Machine-learning estimates, not calculations

We ran surrogate DFT-HSE06 on the chromium-hafnium pair (Cr_i–Hf_Sr) in tetragonal strontium titanium oxide (I4/mcm) and found that its E_b for (Hf_Sr-Cr_i)^{+2} from Hf_Sr^{+2} + Cr_i^{0} (energy released on pairing) is 0.45 eV.